Estimated by a model fitted to DFT

With ML-HSE06, we obtain for Se migration by the interstitial mechanism in InP in F-43m (zinc-blende, charge -2) a migration barrier of 1.09 eV.
With ML-HSE06, we obtain for the (Cl_O–Fe_i) defect complex in zincite (ZnO) (remark: shallow levels aren't counted) a transition level above valence band (+3/+2) of 0.76 eV.
With ML-estimated HSE06, we obtain for the (Cd_Ga–Ni_i) defect complex in α-GaN a binding energy (positive if they attract) (Cd_Ga(-1) + Ni_i(+1) → Cd_Ga–Ni_i(0)) of 0.85 eV.
With ML-predicted HSE06, we obtain for the (C_Ga–F_As) defect complex in cubic GaAs (remark: shallow levels aren't counted) a transition level below conduction band (0/-1) of 0.36 eV.
Calculations on the (Ca_Al–Zn_Al) defect complex in alpha-Al2O3 with ML-estimated HSE06 yield a binding energy (positive if they attract) (Ca_Al(+1) + Zn_Al(+1) → Ca_Al–Zn_Al(+2)) of 0.32 eV.
With estimated HSE06, we obtain for the (As_O–O_i) defect complex in quartz (SiO2) in #154 a binding energy (positive if they attract) (between neutral defects) of 3.85 eV.
With ML-estimated HSE06, we obtain for the (Se_O–Na_i) defect complex in rutile GeO2 in #136 (remark: shallow levels aren't counted) a transition level above valence band (+3/+2) of 0.49 eV.
Calculations on Ag on Si's site next to Te on Si's site in diamond cubic Si in Fd-3m with ML-predicted HSE06 (remark: shallow levels aren't counted) yield a transition level above valence band (+2/+1) of 0.03 eV.
With estimated r2SCAN, we obtain for silicon hopping between interstitial positions in ordered zinc-blende In0.5Ga0.5As in #115 (q = 0) a migration barrier of 0.57 eV.
With surrogate HSE06, we obtain for Si on Ge's site next to interstitial Cl in diamond-cubic Ge in Fd-3m a binding energy (positive if they attract) (Fermi level at mid-gap) of 0.28 eV.
With ML-HSE06, we obtain for the (As_N–Ti_Al) defect complex in w-AlN a binding energy (positive if they attract) (As_N(0) + Ti_Al(0) → As_N–Ti_Al(0)) of 0.49 eV.
With ML-estimated HSE06, we obtain for the (O_N–Be_i) defect complex in hexagonal BN (remark: shallow levels aren't counted) a transition level below conduction band (+3/+1) of 4.34 eV.
Calculations on a defect pair of a vanadium-for-silicon substitution and nickel at an interstitial site in 4H-SiC in #186 with ML-predicted HSE06 yield a binding energy (positive if they attract) (vanadium_Si(-1) + Ni_i(0) → vanadium_Si–Ni_i(-1)) of 0.72 eV.
With estimated HSE06, we obtain for the (Lu_Mo–Re_Mo) defect complex in 2H-MoS2 a binding energy (positive if they attract) (Lu_Mo(-1) + Re_Mo(0) → Lu_Mo–Re_Mo(-1)) of 0.03 eV.
Calculations on the (Br_O–Nb_Be) defect complex in wurtzite BeO in #186 with ML-estimated HSE06 (remark: shallow levels aren't counted) yield a transition level above valence band (-1/-2) of 8.05 eV.
Calculations on the (Ge_Si–Li_Si) defect complex in β-Si3N4 with ML-predicted HSE06 yield a binding energy (positive if they attract) (Ge_Si(0) + Li_Si(0) → Ge_Si–Li_Si(0)) of 0.15 eV.
Calculations on the (Sb_Hf–Si_Hf) defect complex in zircon-type HfSiO4 with ML-HSE06 (remark: shallow levels aren't counted) yield a transition level above valence band (-1/-2) of 5.41 eV.
With ML-predicted HSE06, we obtain for the (I_P–V_P) defect complex in zinc-blende GaP in #216 (remark: shallow levels aren't counted) a transition level above valence band (+3/+1) of 0.45 eV.
With ML-r2SCAN, we obtain for magnesium hopping between interstitial positions in zinc-blende ZnTe in #216 (q = +2) a migration barrier of 0.85 eV.
With ML-HSE06, we obtain for In on Hf's site next to interstitial vanadium (V, which isn't a vacancy) in monoclinic HfO2 in P21/c (remark: shallow levels aren't counted) a transition level above valence band (0/-1) of 4.27 eV.
With surrogate HSE06, we obtain for the (Nb_Sr–Zr_Sr) defect complex in antiferrodistortive SrTiO3 a binding energy (positive if they attract) (Nb_Sr(+1) + Zr_Sr(+2) → Nb_Sr–Zr_Sr(+3)) of 0.06 eV.
Calculations on the (W_Cu–W_Cu) defect complex in cuprite (Cu2O) with surrogate HSE06 (remark: shallow levels aren't counted) yield a transition level above valence band (+2/+1) of 0.86 eV.
Calculations on the (Zr_Si–Cl_i) defect complex in sinoite (Si2N2O) with ML-HSE06 (remark: shallow levels aren't counted) yield a transition level below conduction band (-1/-3) of 0.36 eV.
Calculations on the (Y_Sc–Mn_i) defect complex in cubic Sc2O3 in #206 with surrogate HSE06 yield a binding energy (positive if they attract) (Y_Sc(0) + Mn_i(+2) → Y_Sc–Mn_i(+2)) of 0.14 eV.